ML-r2SCAN+rVV10 gives the (001) face of niobium pentoxide (Nb₂O₅) (P2₁/m, No. 11) (from the bulk band edges) a VBM depth below vacuum of 9.09 eV.
ML-r2SCAN+U gives the (011̄2) face of Fe2 O12 U3 (R3̄, No. 148) (from the bulk band edges) a VBM depth below vacuum of 7.52 eV.